Compound & Space group & Functional & Resistivity ρ at 300 K [micro-ohm cm] \\
\hline
intermetallic YRh4ZnIn2 & P4/mmm, No. 123 & ML-r2SCAN & 8 \\
intermetallic HfPr2Au3 & P4/mmm, No. 123 & ML-r2SCAN & 47 \\
intermetallic Ba4SrIn2 & R-3m, No. 166 & ML-r2SCAN & 173 \\
zirconium lanthanum fluoride (Zr6La5F) & C2/m, No. 12 & ML-r2SCAN & 130 \\
Ac2TeSe & I41/amd & ML-r2SCAN & 27 \\
intermetallic SrNiSn3 & I4mm, No. 107 & ML-r2SCAN & 21 \\
calcium bismuth gold boride (CaBi2AuB) & I4mm, No. 107 & ML-r2SCAN & 34 \\
AuZr7 & Fm-3m & ML-r2SCAN & 52 \\
intermetallic TiCu3Al & Cmcm, No. 63 & ML-r2SCAN & 26 \\
Mg2ZnO2 & Pm & ML-r2SCAN & 15 \\
intermetallic La5Co3Al2 & I213, No. 199 & ML-r2SCAN & 259 \\
Pu2Mg2BeZn3H16 & P-3 & ML-PBEsol & 84 \\